At the ML-DFT (r2SCAN) level, the (10-11) face of CrPd5Ag4 (R-3m) shows a surface energy of 1.46 J/m².

According to ML-DFT (r2SCAN), the (10-1) face of Ca2Y7As2N4 (C2/m) has a surface energy of 0.88 J/m².